amorphous Nb63Ta19Ti18 oxide by ML-r2SCAN+rVV10 (remark: a learned potential made the glass) → density 4.81 g cm⁻³